Surrogate-model predictions for known or invented materials (not simulated directly).

When Mg8Ni2F3 (space group Cmmm) is calculated with ML-r2SCAN, the least unscreened plasma energy over polarisations is 2.6 eV.